Estimates, from a fitted model

For each compound: ML-estimated hardness [GPa]; ML-estimated thermal conductivity [W/(cm K)]; ML-estimated formation enthalpy per atom [eV/atom]
Cs2SnH4(SeO5)2 | 1.96 0.0102 -1.3
NbSTb | 4.36 0.152 -1.3
Ga0.4In0.6Se | 1.64 0.0139 -0.60
GeIrTi | 7.3 0.0458 -0.78
SiSrZn3 | 4.14 0.246 -0.33
Al12Au5Co4Pr5Si6 | 5.9 0.184 -0.65